Estimates, from a fitted model

Columns: ML-estimated fundamental band gap [eV]; ML-estimated formation enthalpy [eV atom⁻¹]; ML-estimated volume per atom [Å³]
Ge₀.₃₃Sr₀.₆₇S | 2.55 -1.7 25.5
CdCr2O3.9S0.1 | 2.57 -2.1 11.46
Si₀.₈Ge₀.₂O | 3.14 -2.2 15.33
Dy₂Ge₂Te₇ | 0.44 -0.77 31.0
Cs0.5Na0.5TiCu3S4 | 2.06 -0.9 20.9
Sr₃Mg₃BAs₃O₃ | 1.93 -1.9 19.48
Ca₃CuRh₀.₉₄Y₀.₀₆O₆ | 0.78 -2.3 12.19
YBS₃ [Pna2₁, no. 33] | 2.91 -1.5 19.22
AlYGeS₄ | 2.38 -1.4 22.1
Hg₀.₆₆Cd₀.₃₄Te | 0.25 -0.27 33.7
Cs₃InSb₂ | 1.00 -0.54 46.0
Rb₃Bi₂P₃O₁₂ | 3.69 -2.2 15.99
In0.9Al0.1Ag1.75Sb5.75Se11 | 0.98 -0.28 26.3
DyGa₀.₂₅Al₀.₇₅O₃ | 6.65 -3.6 10.75
Bi0.2Mg0.8 | 0.24 -0.17 25.1
Si₀.₀₅Ge₀.₉₅ | 0.77 -0.03 22.5